A fitted model's guesses for known or invented materials (not first-principles results).

ML-DFT-r2SCAN run on Fe3Ca in contact with Al2O3 (remark: a learned potential made the glass) finished: unrelaxed work of separation = 2.20 J/m²